Ba2Fe2O5 (Ima2), at 300 K; ML-r²SCAN; isotope-pure lattice thermal conductivity (LTC): 2.48 W/mK
B2 TlCl(100)/orthorhombic GeSe(100) stack; ML-r2SCAN+rVV10 with HSE06 band edges; valence-band edge of TlCl above that of GeSe: -0.41 eV